crystal & symmetry & case & method & result \\
\hline
Mn3AlSi5 & Cmm2 & - & ML-DFT (r2SCAN) & G 137 GPa \\
LaCsP2S6 & P2_1/c & single P ↔ Cs site swap, charge: 0 & ML-r2SCAN+rVV10 & antisite pair formation energy (nearby sites) 4.07 eV \\
Zr2Ni on an InGaP2 (001) substrate & - & - & ML-DFT (r2SCAN) & interfacial energy -1.18 J m-2 \\
ordered Cs1.5Na0.5BaTl3O6 & Cmm2 & neutral vacancy on the O sublattice, O-rich & ML-r2SCAN+rVV10 & formation energy 1.16 eV \\
Lu3InO6 & Ia-3 & carriers: electrons & ML-HSE06 with spin-orbit coupling where it matters, over all directions & effective mass of electrons 0.41 m₀ \\
Li9Th3Fe10Tc & Amm2 & - & ML-DFT (r2SCAN) & G 24.4 GPa \\
K (110)–orthorhombic perovskite-type NaTaO3 (001) interface & - & - & ML-r2SCAN+rVV10 with HSE06 band edges & electron injection barrier -0.22 eV \\
Pm4HgTe2 & Cmcm & (012) surface & ML-r2SCAN+rVV10 & workfunction 3.16 eV \\